{"compound": "amorphous Na76Hf14Ta10 oxide", "method": "ML-r2SCAN+rVV10", "remark": "a learned potential made the glass", "mean coordination of the cations": 5.12}
{"compound": "amorphous 56.2Nb2O5–21.9SiO2–21.9ZnO (mol%)", "method": "ML-r2SCAN+rVV10", "remark": "a learned potential made the glass", "mean coordination of the cations": 5.15}
{"compound": "amorphous 50.3HfO2–40.4ZrO2–9.3Y2O3 (mol%)", "method": "ML-r2SCAN+rVV10", "remark": "a learned potential made the glass", "mean coordination of the cations": 6.50}
{"compound": "amorphous 55BaO–19.5Ga2O3–14.8In2O3–10.7SnO2 (mol%)", "method": "ML-r2SCAN+rVV10", "remark": "a learned potential made the glass", "mean coordination of the cations": 5.48}
{"compound": "amorphous In70Ga13Sn9Al8 oxide", "method": "ML-r2SCAN+rVV10", "remark": "a learned potential made the glass", "mean coordination of the cations": 5.45}
{"compound": "amorphous Nb0.88Ga0.06Zr0.06O0.964N0.964", "method": "ML-r2SCAN+rVV10", "remark": "a learned potential made the glass", "mean coordination of the cations": 5.36}
{"compound": "amorphous 69.1SiO2–24.5ZrO2–6.4Ta2O5 (mol%)", "method": "ML-r2SCAN+rVV10", "remark": "a learned potential made the glass", "mean coordination of the cations": 4.51}
{"compound": "amorphous Ta52Ac28Al14Zr6 oxide", "method": "ML-r2SCAN+rVV10", "remark": "a learned potential made the glass", "mean coordination of the cations": 6.13}
{"compound": "amorphous B67Si23Al10 oxide", "method": "ML-r2SCAN+rVV10", "remark": "a learned potential made the glass", "mean coordination of the cations": 3.41}
{"compound": "amorphous In54Sn30Al16 oxide", "method": "ML-r2SCAN+rVV10", "remark": "a learned potential made the glass", "mean coordination of the cations": 5.56}
{"compound": "amorphous Si61Sn39 oxide", "method": "ML-r2SCAN+rVV10", "remark": "a learned potential made the glass", "mean coordination of the cations": 4.54}
{"compound": "amorphous 75.1HfO2–19GeO2–5.8Ta2O5 (mol%)", "method": "ML-r2SCAN+rVV10", "remark": "a learned potential made the glass", "mean coordination of the cations": 5.99}